Estimated by a model fitted to DFT

F-43m GaAs(100)/P2_1/m HfSe3(001) stack
functional: ML-predicted r2SCAN+rVV10
work of separation: 0.44 J/m²

Cmcm CaAg(001)/I4/mmm NbGa3(112) stack
functional: ML-predicted r2SCAN+rVV10
work of separation: 1.9 J/m²

Pm-3n Nb3Sn(110)/P6_3/mmc WB2(0001) stack
functional: ML-predicted r2SCAN+rVV10
work of separation: 4.85 J/m²

Pm-3m CoAl(110) on P-4m2 InGaP2(100) [zincblende (110)]
functional: ML-predicted r2SCAN+rVV10
remark: this method failed a lab check: work of separation
work of separation: 2.19 J/m²